Machine-learning estimates for known or invented materials (not simulated directly):

## C5H13ClN2O2S (P2_1/m)
ML-r²SCAN results
mh*: 10.3 m_e

## SiHBr (P2_1/m)
ML-r2SCAN+rVV10 results
mh*: 0.75 m_e